{"compound": "Ga0.625Al0.375Sb/Mg0.6875Cd0.3125Te heterojunction, coherently strained to (110)-oriented CdSe0.75Te0.25", "method": "ML-HSE06 with spin–orbit coupling", "remark": "this method failed a lab check", "E_v(first layer) - E_v(second layer) [eV]": 1.09}
{"compound": "Al0.4375Ga0.5625As0.4375P0.5625/Al0.6875In0.3125P heterojunction, coherently strained to (001)-oriented GaAs", "method": "ML-HSE06 with spin–orbit coupling", "remark": "this method failed a lab check", "E_v(first layer) - E_v(second layer) [eV]": 0.40}
{"compound": "Ge0.03125Si0.96875/Ge0.0625Si0.9375 heterojunction, coherently strained to (001)-oriented Si", "method": "ML-HSE06 with spin–orbit coupling", "remark": "this method failed a lab check", "E_v(first layer) - E_v(second layer) [eV]": -0.03}
{"compound": "Al0.375In0.625As/AlSb0.625As0.375 heterojunction, coherently strained to (001)-oriented GaSb", "method": "ML-HSE06 with spin–orbit coupling", "remark": "this method failed a lab check", "E_v(first layer) - E_v(second layer) [eV]": -0.15}
{"compound": "Ga0.875In0.125Sb/Al0.5In0.5P heterojunction, coherently strained to (001)-oriented InP", "method": "ML-HSE06 with spin–orbit coupling", "remark": "this method failed a lab check", "E_v(first layer) - E_v(second layer) [eV]": 1.45}
{"compound": "In0.6875Ga0.3125As0.5625P0.4375/Hg0.3125Zn0.5Mg0.1875S0.5625Te0.4375 heterojunction, coherently strained to (001)-oriented GaSb", "method": "ML-HSE06 with spin–orbit coupling", "remark": "this method failed a lab check", "E_v(first layer) - E_v(second layer) [eV]": 0.31}
{"compound": "Cd0.5625Zn0.4375Se/In0.75Ga0.25As0.3125P0.6875 heterojunction, coherently strained to (001)-oriented InP", "method": "ML-HSE06 with spin–orbit coupling", "remark": "this method failed a lab check", "E_v(first layer) - E_v(second layer) [eV]": -0.55}
{"compound": "CdSe/In0.125Ga0.875As0.1875Sb0.8125 heterojunction, coherently strained to (001)-oriented GaSb", "method": "ML-HSE06 with spin–orbit coupling", "remark": "this method failed a lab check", "E_v(first layer) - E_v(second layer) [eV]": -1.36}
{"compound": "Ga0.6875In0.3125As/GaP0.125As0.875 heterojunction, coherently strained to (001)-oriented InP", "method": "ML-HSE06 with spin–orbit coupling", "remark": "this method failed a lab check", "E_v(first layer) - E_v(second layer) [eV]": -0.08}
{"compound": "In0.3125Al0.6875As0.25P0.75/Ga0.6875In0.3125P heterojunction, coherently strained to (001)-oriented Al0.3125Ga0.6875P", "method": "ML-HSE06 with spin–orbit coupling", "remark": "this method failed a lab check", "E_v(first layer) - E_v(second layer) [eV]": -0.17}
{"compound": "In0.3125Ga0.6875As0.125P0.875/In0.5625Al0.3125Ga0.125P on In0.75Al0.25As(001)", "method": "ML-HSE06 with spin–orbit coupling", "remark": "this method failed a lab check", "E_v(first layer) - E_v(second layer) [eV]": 0.32}
{"compound": "In0.5625Al0.1875Ga0.25As0.8125P0.1875/In0.1875Al0.6875Ga0.125As heterojunction, coherently strained to (001)-oriented In0.625Al0.375As", "method": "ML-HSE06 with spin–orbit coupling", "remark": "this method failed a lab check", "E_v(first layer) - E_v(second layer) [eV]": 0.09}